Values estimated by a neural network for real and hypothetical materials (not calculations).

[ML-r2SCAN] crystalline Tl gate electrode on a-Al2O3, interfacial oxygen 7 nm⁻² (remark: a learned potential made the glass; this method failed a lab check): EWF = 5.15 eV
[ML-r2SCAN+rVV10] As2Te3(100) on a ThSiO4(110) substrate (remark: this method failed a lab check): ideal work of separation = 0.32 J/m^2
[ML-r2SCAN] amorphous Fe81Cr4B15 (at.%) (remark: a learned potential made the glass): dens. = 7.39 g cm⁻³
[ML-r2SCAN] Mg3Cu8Ag (P2/m): Drude plasma energy ħΩ_p = 7.09 eV
[ML-r2SCAN+rVV10] Se18H11N3Te2 (I-4): mh = 3.09 m_0
[an ML model of a learned potential] amorphous Mg45Ge30Ti25 oxide: dens. = 3.69 g cm⁻³
[ML-r2SCAN+rVV10 with HSE06 band edges] F-43m AlP(110) on Pbam Bi2Al4O9(010): valence band offset of the film with respect to the substrate = 1.80 eV
[ML-r2SCAN+rVV10] (212)-oriented RaHgSe surface (P4/nmm): ionisation energy = 3.96 eV
[ML-HSE06 + SOC] InP/InP heterojunction (substrate: GaSb(001)) (remark: this method failed a lab check): valence band offset of the first layer with respect to the second layer = 0.00 eV
[ML-r2SCAN] amorphous SiO2/HfO2 interface modified by an oxide layer of 75 at.% Ga and 25 at.% Sc on a cation basis (remark: a learned potential made the glass; this method failed a lab check; the HfO2 is largely crystalline): shift in threshold voltage = 0.048 V
[ML-HSE06 + SOC] MgS0.4375Se0.4375Te0.125/CdSSe (6.25% Se) heterojunction (substrate: MgS0.5625Se0.4375(001)) (remark: this method failed a lab check): conduction band offset of the second layer with respect to the first layer = -1.31 eV
[ML-r2SCAN+rVV10 with HSE06 band edges] Y2MoO6(110)/CuGaSe2(101): valence band offset of the film with respect to the substrate = -2.47 eV
[ML-r2SCAN+rVV10] Fm-3m Au(100) on P3121 B2O3(10-11), fit 2 (remark: this method failed a lab check): ideal work of separation = 0.32 J/m^2
[ML-r2SCAN] NiGa contact to AlSb(110): interfacial energy = 0.75 J/m^2
[ML-r2SCAN, quasi-harmonic to first order] Sr6In23Bi (Fm-3m): mean linear thermal expansion coefficient at 300 K from r2SCAN = 20.7 ppm/°C
[ML-r2SCAN] NaCeGaS3 (P2_1): mh = 9.1 m_0
[ML-r2SCAN+rVV10] Cmce BaSiN2(010) on P-6m2 WN(0001) (remark: this method failed a lab check): ideal work of separation = 0.98 J/m^2
[ML-r2SCAN] Sr3InRhO6 (R-3c): K0 = 122 GPa
[ML-r2SCAN] Li6PS5At (Cc): static k value = 7.9
[ML-r2SCAN with HSE06 band edges] V2Pd3Se8 (Pbam), As on Se's site, in the growth that favours it most (remark: further charges may be stable): formation energy with the Fermi level at midgap = 1.11 eV
[ML-r2SCAN] (100)-oriented half-Heusler TiPtSb surface: WF = 4.27 eV
[ML-r2SCAN+rVV10] film of Rh(111) on orthorhombic perovskite-type LaScO3(100) (remark: this method failed a lab check): ideal work of separation = 1.64 J/m^2
[ML-r2SCAN with HSE06 band edges] AgCa2(HPO4)(PO4) (P-1), native oxygen interstitial (O_{i}), in the growth that favours it most (remark: further charges may be stable): formation energy with the Fermi level at midgap = 1.98 eV
[ML-r2SCAN] TaTe (P6_3/mmc): shear elastic modulus = 52 GPa
[ML-HSE06] Ca4SiP4 (C2/m): predicted VBM–CBM gap = 1.17 eV
[ML-r2SCAN] Pt3CuSn4 (P-3m1): K0 = 127 GPa
[ML-HSE06] Cs4BaV6O18 (R3c): predicted VBM–CBM gap = 4.71 eV
[ML-HSE06] Mn15CoPd2S22 (Imma): predicted VBM–CBM gap = 0.00 eV
[an ML model of the study of a defect (r2SCAN, against HSE06's band edges)] C10H21NO7Zn (P-1), nickel on the carbon site (Ni_{C}) (remark: further charges may be stable): E_form (mid-gap Fermi level, growth conditions favoring the defect) = 2.67 eV
[an ML model of a learned potential] amorphous Ge55As17Sb15Se13 (at.%): dens. = 5.07 g cm⁻³
[ML-r2SCAN+rVV10 with HSE06 band edges] Ni(001) on LaInO3(001) (orthorhombic perovskite structure): electron barrier height = 1.45 eV
[an ML model of a dielectric-dependent hybrid + SOC] KTaO3/SrHfO3 heterojunction (substrate: SrZrO3(001)) (remark: this method failed a lab check): conduction band offset of the second layer with respect to the first layer = 2.37 eV